A fitted model's guesses for known or invented materials

Task: estimate the ML-r2SCAN result for Sn15Ni5Ce2La3 (space group I4mm).
Answer: electron-phonon resistivity at 300 K 50 micro-ohm cm

Q: What does ML-HSE06 give for MoYP3 (space group Pmc21)?
A: The predicted band gap is 0.00 eV.

Task: estimate the ML-r2SCAN+rVV10 with HSE06 band edges result for Sb on the Ge site in GeO (space group Pca21) (remark: further charges may be stable).
Answer: (+/0) charge transition level above the VBM 1.66 eV

Q: What does ML-r2SCAN give for the (20-1) surface of Bi2Ir5Pd6Au (space group C2/c)?
A: The workfunction is 4.59 eV.

Q: What does ML-r2SCAN give for a single Rh ↔ Ge site swap in RhGe2 (space group I4/mcm) (charge: 0)?
A: The antisite pair formation energy (nearby sites) is 1.91 eV.

Task: estimate the ML-r2SCAN result for Pd4Ir4Ge (space group I4/mmm).
Answer: formation energy per atom 0.01 eV per atom

Q: What does ML-r2SCAN+rVV10 give for amorphous Ge-Zr-Ag (26 at.% Zr and 12 at.% Ag, balance Ge) (remark: a learned potential made the glass)?
A: The density is 6.82 g/cc.

Q: What does ML-HSE06 with spin–orbit coupling give for the In0.5Ga0.5As0.25P0.75/GaP heterojunction on GaAs(001) (remark: this method failed a lab check)?
A: The hole barrier from the first layer into the second layer is 0.01 eV.

Task: estimate the ML-r2SCAN+U result for VCa2O4 (space group Cmce) (evaluated at temperature T = 300 K).
Answer: lattice thermal conductivity without isotope scattering 5.4 W/m-K

Task: estimate the ML-r2SCAN+rVV10 result for P63/mmc CrSb(0001) on R-3m Bi3Se4(0001) (remark: this method failed a lab check).
Answer: interfacial work of separation 1.94 J/m2

Q: What does ML-r2SCAN+rVV10 give for rhombohedral GeSb2Te4 (0001) on a M'-GdTaO4 (010) substrate, coincidence cell 2 (remark: this method failed a lab check)?
A: The interfacial work of separation is 0.31 J/m2.

Q: What does ML-r2SCAN with HSE06 band edges give for a Mg2Cu/InAs (110) Schottky contact (remark: this method failed a lab check)?
A: The n-type barrier height is -0.53 eV.

Task: estimate the ML-r2SCAN result for BiNa3F6 (space group R-3c) (remark: without LO-TO splitting).
Answer: top zone-centre optical mode 443 cm⁻¹

Task: estimate the ML-r2SCAN+rVV10 result for C13H17BrN4O3 (space group P-1).
Answer: hole eff. mass 9.3 m₀

Task: estimate the ML-r2SCAN result for MgSi9C9 (space group P3m1).
Answer: formation energy per atom -0.23 eV per atom

Q: What does ML-r2SCAN+rVV10 with HSE06 band edges give for interstitial Cu in BaZnSi3P4 (space group P21/m) (in the growth that favours it most) (remark: further charges may be stable)?
A: The defect formation enthalpy with the Fermi energy at midgap is 0.88 eV.

Q: What does ML-r2SCAN give for Mo3ZnO (space group Cmcm)?
A: The electron-phonon resistivity at 300 K is 54 micro-ohm cm.

Task: estimate the ML-r2SCAN with HSE06 band edges result for a H vacancy defect in MgFr2H4 (space group I4/mmm) (remark: further charges may be stable).
Answer: (0/-) charge transition level above the VBM 3.65 eV

Q: What does ML-r2SCAN+rVV10 give for trigonal SrMg2Sb2 (10-11) on a cubic Mo3Si (111) substrate (remark: this method failed a lab check)?
A: The interfacial work of separation is 2.22 J/m2.

Q: What does ML-r2SCAN+rVV10 give for amorphous Si0.462N0.538:H (9 at.% H, density 2.403 g/cm³) (remark: a learned potential made the glass)?
A: The formation energy is -0.88 eV per atom.

Q: What does ML-r2SCAN+rVV10 give for amorphous Ge24Si47Se29 (remark: a learned potential made the glass)?
A: The density is 3.78 g/cc.

Q: What does ML-r2SCAN with HSE06 band edges give for a Zn vacancy defect in SnZnO3 (space group Pm-3m) (in the growth limit that most favours this defect) (remark: further charges may be stable)?
A: The defect formation enthalpy with the Fermi energy at midgap is 2.63 eV.

Q: What does ML-r2SCAN give for InPd8Mn2 (space group C2/m)?
A: The plasma energy ħω_p is 3.47 eV.

Task: estimate the ML-HSE06 result for amorphous Te-As-Se (36 at.% As and 14 at.% Se, balance Te) (remark: a learned potential made the glass).
Answer: predicted bandgap energy with band tails omitted 1.44 eV

Q: What does ML-r2SCAN give for SiBPN4 (space group R3)?
A: The predicted band gap is 4.81 eV.

Task: estimate the ML-r2SCAN result for Au2CuTi3 (2 0 1) (space group P4/nmm).
Answer: specific surface energy 1.82 J/m2

Q: What does ML-r2SCAN give for amorphous SiCaON (29 at.% Si, 13.7 at.% Ca, 28.7 at.% O and 28.7 at.% N) (remark: a learned potential made the glass)?
A: The static k value is 9.7.

Q: What does ML-r2SCAN+rVV10 give for Y2Rb2Te3 (01-18) (space group R-3m)?
A: The workfunction is 2.45 eV.

Task: estimate the ML-r2SCAN result for Zn4Mg8Ca (0 0 1) (space group I4/mmm).
Answer: workfunction 3.66 eV

Task: estimate the ML-r2SCAN+rVV10 result for Mo6LaTe8 (space group R-3).
Answer: bulk modulus K 66 GPa

Task: estimate the ML-r2SCAN result for Sn4Cu4Y3 (space group Immm).
Answer: modulus of rigidity (G) 57 GPa

Task: estimate the ML-r2SCAN result for ZnRh3Hf4 (space group I4/mmm).
Answer: predicted band gap 0.00 eV